| Formula | Symmetry | System | Theory | Remark | Result |
|---|---|---|---|---|---|
| Co$_8$Al$_7$(10$\bar{1}$1) surface | P$\bar{3}$m1, trigonal | - | ML-DFT (r2SCAN) | - | electron work function 4.34 eV |
| monolayer MoSe$_2$/Pt (111) | - | - | ML-r2SCAN+rVV10 with HSE06 band edges | this method failed a lab check | electron barrier height 1.02 eV |
| KMgSbTe$_3$ | P2$_1$/m, monoclinic | Ba substituting for K, growth conditions most conducive to defect formation | ML-r2SCAN+rVV10 with HSE06 band edges | further charges may be stable | defect formation energy E^f for a mid-gap Fermi level 0.26 eV |
| a-ZrO$_2$ with a crystalline Zr$_3$Ni overlayer, with 4.5 interfacial O atoms per nm² | - | - | ML-DFT (r2SCAN) | a learned potential made the glass | unrelaxed work of separation 3.91 J m-2 |
| TlCuZrTe3 | Cmcm | - | ML-r2SCAN+rVV10 | - | G-modulus 19.9 GPa |
| a-Si$_{0.8}$Ta$_{0.2}$O$_{2.1}$ gate dielectric on monolayer MoS$_2$ | - | - | ML-r2SCAN with hybrid band edges | a learned potential made the glass; this method failed a lab check | conduction band offset (CBO, barrier for electrons) 2.20 eV |
| C$_{13}$H$_{22}$O$_2$ | P2$_1$, monoclinic | - | ML-hybrid DFT (HSE06) | - | predicted E$_g$ 5.81 eV |
| AgMg2ScS4 | I-42m | (102) surface | ML-DFT (r2SCAN) | - | valence band maximum below the vacuum level 5.93 eV |
| film of Al (111) on fluorite-structured BaF$_2$ (111) | - | - | ML-r2SCAN+rVV10 with HSE06 band edges | - | electron barrier height 2.30 eV |
| amorphous SiO$_2$/HfO$_2$ interface modified by an oxide layer of 75 at.% Ce and 25 at.% P on a cation basis | - | - | ML-DFT (r2SCAN) | a learned potential made the glass; this method failed a lab check; the HfO2 is largely crystalline | threshold-voltage change (ΔV$_{TH}$) -0.562 V |
| InGa$_2$YSe$_6$ | C2/c, monoclinic | - | ML-DFT (r2SCAN) | - | effective mass of holes 0.90 m₀ |
| Sc$_8$MoTe$_4$S$_3$ | R$\bar{3}$m, rhombohedral | - | ML-hybrid DFT (HSE06) | - | predicted E$_g$ 0.00 eV |
| Ni$_5$Ir(051) surface | Amm2, orthorhombic | - | ML-DFT (r2SCAN) | - | E$_{surf}$ 2.25 J m-2 |
| melt-quenched amorphous SiO$_2$–Al$_2$O$_3$–ZrO$_2$–CaO (65.9 mol% SiO$_2$, 9.9 mol% Al$_2$O$_3$, 14.3 mol% ZrO$_2$, 9.9 mol% CaO) | - | - | ML-r2SCAN+rVV10 | a learned potential made the glass | E$_{form}$ -3.13 eV per atom |
| Zr$_3$GeO$_8$ | I$\bar{4}$2m, tetragonal | - | ML-r2SCANh | - | enthalpy of formation -3.30 eV per atom |
| Au(001) on AlN(10−10) (wurtzite structure) | - | - | ML-r2SCAN+rVV10 with HSE06 band edges | - | electron barrier height 3.43 eV |
| ordered Na$_{0.75}$Li$_{2.25}$AsO$_4$ | P$\bar{4}$3n, cubic | Li diffusion via vacancies, ion charge: 1, path: the easiest | ML-HSE06 on a learned potential's paths | - | migration energy ΔE$_m$ 0.63 eV |
| P4/nmm PrSF(001) on P3221 SiO2(10-11), fit 2 | - | - | ML-r2SCAN+rVV10 with HSE06 band edges | 4f levels left out | valence band discontinuity ΔE$_v$ (positive if higher in PrSF) 2.24 eV |
| P-62m TaN(11-20) on P41212 MgAs4(101) | - | - | ML-r2SCAN+rVV10 with HSE06 band edges | this method failed a lab check | electron barrier height 0.86 eV |
| ordered Ba$_{0.5}$Sr$_{1.5}$VO$_6$ | C222$_1$, orthorhombic | - | ML-r2SCAN+rVV10 | - | m$_e$* 7.0 m₀ |
| Cu$_4$P$_3$Se$_4$ | P$\bar{1}$, triclinic | - | ML-DFT (r2SCAN) | - | ion-clamped dielectric constant 9.7 |
| Ti4CuC2S | P-6m2 | (11-22) surface | ML-DFT (r2SCAN) | - | electron work function 3.60 eV |
| AgHF2 | Pnnm | (101) surface, from the bulk band edges | ML-hybrid DFT (HSE06) | - | valence band maximum below the vacuum level 7.77 eV |
| Sc$_6$Se$_5$ | C2/m, monoclinic | - | ML-r2SCAN+rVV10 | - | plasma energy ħω_p 2.34 eV |
| melt-quenched amorphous Ga$_{49}$Se$_{37}$Ge$_{14}$ | - | - | ML-r2SCAN+rVV10 | a learned potential made the glass | E$_{form}$ -0.33 eV per atom |
| amorphous Sr51Hf49 oxide | - | - | ML-r2SCAN with HSE06's shift | a learned potential made the glass; this method failed a lab check | predicted Tauc optical gap 5.24 eV |
| melt-quenched amorphous Se$_{46}$Ti$_{31}$Ag$_{23}$ | - | - | ML-r2SCAN with HSE06's shift | a learned potential made the glass; this method failed a lab check | predicted Tauc optical gap 1.79 eV |
| FePt (101) contact to BaGeO$_3$ (001) | - | - | ML-r2SCAN+rVV10 with HSE06 band edges | this method failed a lab check | electron barrier height 0.88 eV |
| Cs$_2$Fe(AsO$_4$)(GeO$_3$) | P2$_1$/m, monoclinic | - | ML-r2SCAN+U | - | effective mass of holes 15.9 m₀ |
| melt-quenched amorphous Si$_{0.77}$Ca$_{0.09}$B$_{0.08}$Zr$_{0.06}$O$_{0.75}$N$_{0.75}$ | - | - | ML-r2SCAN+rVV10 | a learned potential made the glass | E$_{form}$ -2.00 eV per atom |
| ZrSi$_2$N$_4$ | P6$_1$, hexagonal | - | ML-DFT (r2SCAN) | - | optical dielectric constant calculated with r2SCAN 5.55 |
| ZnInSiAs$_3$ | Cm, monoclinic | missing As atom | ML-hybrid DFT (HSE06) | further charges may be stable | (0/+) CTL above the VBM 0.43 eV |